ML-r2SCAN+rVV10 predicts that non-crystalline SiC$_{1.5}$ (2.380 g/cc) (remark: a learned potential made the glass) has a Young's modulus of 203 GPa. ML-r2SCAN+rVV10 gives amorphous Zr34Ti32Nb19Si15 oxide (remark: a learned potential made the glass) a Young's modulus of 106 GPa.